Machine-learning estimates, not calculations

Calculations on interstitial platinum diffusion in diamond-cubic C (charge state +2) with ML-HSE yield a migration barrier of 4.24 eV.

Calculations on interstitial silicon diffusion in polar orthorhombic HfO₂ (charge state +2) with surrogate r²SCAN yield a migration barrier of 1.81 eV.

Calculations on the (Liᵢ + Lu_{Ga}) complex in GaN with surrogate HSE yield a binding energy (positive if they attract) (between neutral defects) of 0.1 eV.

With estimated HSE, we obtain for the (Hᵢ + Ta_{Zn}) complex in ZnO a binding energy (positive if they attract) (Ta_Zn(+2) + H_i(+1) → Ta_Zn–H_i(+3)) of -0.95 eV.

With ML-predicted HSE, we obtain for the (Se_{C} + Sc_{Si}) complex in 4H-SiC (remark: shallow levels aren't counted) a transition level above valence band (0/-1) of 3.09 eV.

Calculations on the (Hᵢ + Zn_{Ge}) complex in Ge with surrogate HSE yield a binding energy (positive if they attract) (Fermi level at the valence band's top) of 1.1 eV.

With ML-HSE, we obtain for a pair made of the vanadium interstitial and the manganese interstitial in β-Si₃N₄ (remark: shallow levels aren't counted) a transition level above valence band (0/-1) of 4.74 eV.

With ML-predicted HSE, we obtain for the (Hf_{Y} + C_{Y}) complex in cubic Y₂O₃ [Ia3̄] (remark: shallow levels aren't counted) a transition level above valence band (+2/0) of 3.89 eV.